Rough figures, taken from calculations and perturbed at random

monoclinic HfO2 in P21/c, Al on Hf's site next to Ta on Hf's site
functional: approximate DFT-HSE06
remark: the host may rearrange around Al_Hf–Ta_Hf(+2)
charge-state transition level (+2/+1) under the CBM: 5.02 eV